Rough figures, taken from calculations and perturbed at random.

We consider N on O's site next to interstitial Li in β-Ga2O3 (C2/m), for which the approximate hybrid DFT (HSE06) binding energy (positive if they attract) (between neutral defects) is 2.3 eV.
Approximate hybrid DFT (HSE06) predicts the binding energy (positive if they attract) (between neutral defects) for interstitial hydrogen next to a substitutional rhenium impurity at the tungsten site in 2H-tungsten(IV) selenide (P6₃/mmc) (remark: the donor level of Re_W is probably too deep) to be about 0.84 eV.
Question: For interstitial hydrogen next to a substitutional silicon impurity at the aluminum site in theta-aluminium oxide, what is the binding energy (positive if they attract) (between neutral defects) in approximate hybrid DFT (HSE06)? Answer: about 4.0 eV.
For a substitutional yttrium impurity at the hafnium site next to a substitutional tin impurity at the hafnium site in monoclinic hafnium dioxide, approximate hybrid DFT (HSE06) gives the binding energy (positive if they attract) (between neutral defects) as about 0.28 eV.
In the case of F on O's site next to a vacancy of O in wurtzite BeO (P63mc), the binding energy (positive if they attract) (between neutral defects) from approximate hybrid DFT (HSE06) is 0.9 eV.
If you need the binding energy (positive if they attract) (between neutral defects) for a silicon-vacancy complex in α-germanium, approximate hybrid DFT (HSE06) gives about -0.39 eV.
The value we adopt for the approximate hybrid DFT (HSE06) binding energy (positive if they attract) (between neutral defects) of Sn on In's site next to a vacancy of In in InGaZnO4 (P2/m, an ordered alloy) (remark: the host may rearrange around v_In(0)) is about 2.8 eV.
The approximate hybrid DFT (HSE06) functional places the binding energy (positive if they attract) (between neutral defects) for Ag on Cd's site next to Cl on Te's site in zinc-blende CdTe (F-43m) at about 2.0 eV.
The value we adopt for the approximate hybrid DFT (HSE06) binding energy (positive if they attract) (between neutral defects) of a substitutional magnesium impurity at the hafnium site next to a substitutional lanthanum impurity at the hafnium site in hafnium dioxide (Pca2₁) (remark: the host may rearrange around Mg_Hf(0)) is about 1.57 eV.
With exchange and correlation described by approximate hybrid DFT (HSE06), the binding energy (positive if they attract) (between neutral defects) for a substitutional oxygen impurity at the nitrogen site next to a substitutional manganese impurity at the gallium site in wurtzite gallium(III) nitride is 2.4 eV.
The binding energy (positive if they attract) (between neutral defects) obtained with approximate hybrid DFT (HSE06) for a substitutional zinc impurity at the tin site next to a substitutional nitrogen impurity at the oxygen site in rutile stannic oxide (P4₂/mnm) is 2.63 eV.
With the approximate hybrid DFT (HSE06) functional, the binding energy (positive if they attract) (between neutral defects) for a substitutional nitrogen impurity at the oxygen site next to a substitutional gallium impurity at the hafnium site in hafnium zirconate (Pc, ordered alloy phase) works out to about 2.08 eV.
Estimated binding energy (positive if they attract) (between neutral defects) for a substitutional nitrogen impurity at the oxygen site next to a substitutional fluorine impurity at the oxygen site in monoclinic hafnium dioxide (approximate hybrid DFT (HSE06)): 4.2 eV.
What does approximate hybrid DFT (HSE06) give for the binding energy (positive if they attract) (between neutral defects) of a substitutional strontium impurity at the zirconium site next to a substitutional nitrogen impurity at the oxygen site in monoclinic zirconium oxide (remark: N_O–Sr_Zr(0) has rearranged away from the named sites; the host may rearrange around N_O–Sr_Zr(0); the host may rearrange around Sr_Zr(0))? about 3.17 eV.
At the approximate hybrid DFT (HSE06) level, the binding energy (positive if they attract) (between neutral defects) for interstitial oxygen next to a substitutional tungsten impurity at the indium site in bixbyite indium sesquioxide (Ia3̄) is 3.58 eV.
Checked the approximate hybrid DFT (HSE06) binding energy (positive if they attract) (between neutral defects) for Mg on Al's site next to Sc on Al's site in wurtzite AlN (P63mc) and got about -0.2 eV.
Evaluating the binding energy (positive if they attract) (between neutral defects) for Si on Sb's site next to Si on Sb's site in zinc-blende GaSb (F-43m) with approximate hybrid DFT (HSE06) gives about 0.14 eV.
